Crystal  Theory  Remark  ΦBn [eV]
Pt(100) (Fm-3m) deposited on MgTe(10-10) (P6_3mc), fit 3  ML-r2SCAN+rVV10 with HSE06 band edges  this method failed a lab check  1.9